# Machine-learning estimates for known or invented materials

According to ML-DD-RSH-CAM, Al on Sn's site in HfSnSe4 (P2/c) (remark: further charges may be stable) has a (0/−1) charge transition level above the VBM of 0.12 eV.
According to ML-r2SCAN meta-GGA, amorphous Sb38P17Se45 (remark: a learned potential made the glass) has a static relative permittivity of 27.5.